# Properties predicted by machine learning for possibly hypothetical materials (not first-principles results)

Y2ScInS6 (R3)
functional: ML-r2SCAN
polaron-renormalized electron effective mass: 1.39 m₀